Estimates from a network trained on simulations for possibly hypothetical materials:

Calculations on an Au-for-Cu substitution (AuCu) in Sn3Zn3Cu6Se4S8 [Cm] with an ML model of the study of a defect (r²SCAN, against HSE06's band edges) (remark: further charges may be stable) yield a defect's formation energy in mid-gap, under the growth that favours it of 0.64 eV.
Calculations on a Cl-for-O substitution (ClO) in SnHfSi2O7 [C2] (at the chemical potential limit most favorable to the defect) with ML-r²SCAN with HSE06 band edges (remark: further charges may be stable) yield a formation energy with Fermi level in mid gap of 2.49 eV.
Calculations on interstitial H in PtSi64 [R-3m] with an ML model of the study of a defect (r²SCAN, against HSE06's band edges) (remark: further charges may be stable) yield a defect's formation energy in mid-gap, under the growth that favours it of 1.52 eV.
With an ML model of the study of a defect (r²SCAN+rVV10, against HSE06's band edges), we obtain for a Ni interstitial (Ni_{i}) in HgAg2GeTeS3 [Cm] (remark: further charges may be stable) a defect's formation energy in mid-gap, under the growth that favours it of 1.22 eV.
With ML-r²SCAN with HSE06 band edges, we obtain for antisite Ga on the Sc sublattice (GaSc) in GaScZrK2O6 [R-3m] (at the chemical potential limit most favorable to the defect) (remark: further charges may be stable) a formation energy with Fermi level in mid gap of 0.31 eV.
With ML-r²SCAN+rVV10 with HSE06 band edges, we obtain for a H interstitial (H_{i}) in AgK2Sb [Cmcm] (at the chemical potential limit most favorable to the defect) (remark: further charges may be stable) a formation energy with Fermi level in mid gap of 1.48 eV.
Calculations on interstitial H in Ca2MgWN4 [Pmn21] (in the growth that favours it most) with ML-r²SCAN with HSE06 band edges (remark: further charges may be stable) yield a formation energy with Fermi level in mid gap of 1.15 eV.
Calculations on a Ga vacancy (VGa) in GaBeBO4 [I212121] (at the chemical potential limit most favorable to the defect) with ML-r²SCAN with HSE06 band edges (remark: further charges may be stable) yield a formation energy with Fermi level in mid gap of 3.65 eV.
Calculations on a Cu vacancy (VCu) in effenbergerite (CuBaSi4O10) (at the chemical potential limit most favorable to the defect) with ML-r²SCAN with HSE06 band edges (remark: further charges may be stable) yield a formation energy with Fermi level in mid gap of 2.16 eV.
With ML-r²SCAN with HSE06 band edges, we obtain for an As vacancy (VAs) in MgGeAsP [Cc] (at the chemical potential limit most favorable to the defect) (remark: further charges may be stable) a formation energy with Fermi level in mid gap of 2.25 eV.
Calculations on P on Si's site in CaSiAs2 [I-42d] (in the growth that favours it most) with ML-r²SCAN with HSE06 band edges (remark: further charges may be stable) yield a formation energy with Fermi level in mid gap of 1.29 eV.
With ML-r²SCAN with HSE06 band edges, we obtain for Cu on Mg's site in K2MgBeSb4P20 [I222] (in the growth that favours it most) (remark: further charges may be stable) a formation energy with Fermi level in mid gap of 0.56 eV.
Calculations on an In-for-Cd substitution (InCd) in CdBeSi2P4 [I-4] (at the chemical potential limit most favorable to the defect) with ML-r²SCAN with HSE06 band edges (remark: further charges may be stable) yield a formation energy with Fermi level in mid gap of -0.11 eV.
Calculations on a C-for-O substitution (CO) in PrRbO2 [C2/c] (at the chemical potential limit most favorable to the defect) with ML-r²SCAN with HSE06 band edges (remark: further charges may be stable) yield a formation energy with Fermi level in mid gap of 4.20 eV.
Calculations on interstitial Cl in TiS2 [R-3m] with an ML model of the study of a defect (r²SCAN+rVV10, against HSE06's band edges) (remark: further charges may be stable) yield a defect's formation energy in mid-gap, under the growth that favours it of 1.77 eV.
Calculations on a S-for-N substitution (SN) in rocksalt-derived NbMg2N3 [C2/m] (at the chemical potential limit most favorable to the defect) with ML-r²SCAN with HSE06 band edges (remark: further charges may be stable) yield a formation energy with Fermi level in mid gap of 1.69 eV.